Surrogate-model predictions

Fm-3m TiC(100) on C2/c Cu6Sn5(110)
functional: ML-predicted r2SCAN+rVV10
work of separation (WoS): 1.75 J m-2

orthorhombic GdScO3 (110) grown on rhombohedral Ga2O3 (01-12)
functional: ML-predicted r2SCAN+rVV10
work of separation (WoS): 2.2 J m-2

P63/mmc CaIn2P2(0001) on I-42d AgInS2(101)
functional: ML-predicted r2SCAN+rVV10
work of separation (WoS): 1.4 J m-2

R-3m Bi3Se4(0001) on Fdd2 Y3Ge5(010)
functional: ML-predicted r2SCAN+rVV10
work of separation (WoS): 1.33 J m-2

orthorhombic IrGe (001) grown on cubic PbTiO3 (100)
functional: ML-predicted r2SCAN+rVV10
remark: this method failed a lab check: work of separation
work of separation (WoS): 1.24 J m-2

rhombohedral InBO3 (10-14) grown on tetragonal TeO2 (100)
functional: ML-predicted r2SCAN+rVV10
work of separation (WoS): 0.76 J m-2

cubic Laves phase MgCu2 (111) grown on monoclinic MoO2 (100)
functional: ML-predicted r2SCAN+rVV10
work of separation (WoS): 1.94 J m-2

R-3c Ni3C(11-23) on P63/mmc Re(10-10)
functional: ML-predicted r2SCAN+rVV10
work of separation (WoS): 4.83 J m-2

bct In (001) grown on rhombohedral SrNiF6 (11-20)
functional: ML-predicted r2SCAN+rVV10
remark: this method failed a lab check: work of separation
work of separation (WoS): 2.54 J m-2

Fm-3m HoS(100) on I-42d AgAlS2(110)
functional: ML-predicted r2SCAN+rVV10
remark: this method failed a lab check: work of separation
work of separation (WoS): 1.09 J m-2

cubic Sc3InN (110) grown on cubic CuI (110)
functional: ML-predicted r2SCAN+rVV10
remark: this method failed a lab check: work of separation
work of separation (WoS): 1.69 J m-2

Fd-3m HfW2(110) on P42/mnm ZnF2(110)
functional: ML-predicted r2SCAN+rVV10
remark: this method failed a lab check: work of separation
work of separation (WoS): 1.94 J m-2

Pbcn Mo2C(101) on Pm-3m LaPb3(111)
functional: ML-predicted r2SCAN+rVV10
work of separation (WoS): 2.57 J m-2

Fm-3m Au(111) on P63mc AlN(0001)A
functional: ML-predicted r2SCAN+rVV10
remark: this method failed a lab check: work of separation
work of separation (WoS): 1.67 J m-2

cubic YZn (110) grown on face-centered cubic Al (111)
functional: ML-predicted r2SCAN+rVV10
work of separation (WoS): 2.24 J m-2

tetragonal Nb5Si3 (110) grown on cubic BeS (110)
functional: ML-predicted r2SCAN+rVV10
remark: this method failed a lab check: work of separation
work of separation (WoS): 1.67 J m-2

orthorhombic SrBi2Ta2O9 (100) grown on B1 LiF (100)
functional: ML-predicted r2SCAN+rVV10
work of separation (WoS): 0.6 J m-2

monoclinic CoGe (110) grown on rhombohedral RbSmO2 (0001)
functional: ML-predicted r2SCAN+rVV10
remark: this method failed a lab check: work of separation
work of separation (WoS): 0.51 J m-2

cubic Nb3Sn (100) grown on rhombohedral NiS (11-20)
functional: ML-predicted r2SCAN+rVV10
work of separation (WoS): 3.53 J m-2

tetragonal CuInSe2 (101) grown on trirutile MgSb2O6 (101)
functional: ML-predicted r2SCAN+rVV10
work of separation (WoS): 0.73 J m-2

I41/amd TiO2(101) on Pca21 HfO2(210)
functional: ML-predicted r2SCAN+rVV10
work of separation (WoS): 1.52 J m-2

B3 AlSb (110) grown on orthorhombic ZnCl2 (010)
functional: ML-predicted r2SCAN+rVV10
work of separation (WoS): 0.84 J m-2

C2/m Sr2Ru3O10(100) on P4/nmm LaCuOS(001)
functional: ML-predicted r2SCAN+rVV10
remark: this method failed a lab check: work of separation
work of separation (WoS): 1.15 J m-2

P-3m1 Ta2C(0001) on Pm-3m YMg(100)
functional: ML-predicted r2SCAN+rVV10
work of separation (WoS): 2.91 J m-2

orthorhombic VB (010) grown on rhombohedral AlF3 (01-12)
functional: ML-predicted r2SCAN+rVV10
remark: this method failed a lab check: work of separation
work of separation (WoS): 0.84 J m-2

tetragonal CdZnTe2 (112) [zincblende (110)] grown on tetragonal HgI2 (001)
functional: ML-predicted r2SCAN+rVV10
work of separation (WoS): 0.15 J m-2

L12 VRh3 (100) grown on tetragonal MgSiAs2 (001)
functional: ML-predicted r2SCAN+rVV10
remark: this method failed a lab check: work of separation
work of separation (WoS): 3.26 J m-2

cubic Si (110) grown on rhombohedral NaInS2 (10-14)
functional: ML-predicted r2SCAN+rVV10
work of separation (WoS): 0.93 J m-2

face-centered cubic Al (111) grown on ReO3-type UO3 (110)
functional: ML-predicted r2SCAN+rVV10
remark: this method failed a lab check: work of separation
work of separation (WoS): 1.73 J m-2

tetragonal Ta2Ni (110) grown on full-Heusler Co2MnSn (100)
functional: ML-predicted r2SCAN+rVV10
work of separation (WoS): 5.21 J m-2

hexagonal YB2 (10-11) grown on tetragonal BaTiO3 (110)
functional: ML-predicted r2SCAN+rVV10
remark: this method failed a lab check: work of separation
work of separation (WoS): 1.53 J m-2

rhombohedral Ca2Pt3O8 (0001) grown on rhombohedral B6As (0001)
functional: ML-predicted r2SCAN+rVV10
work of separation (WoS): 2.95 J m-2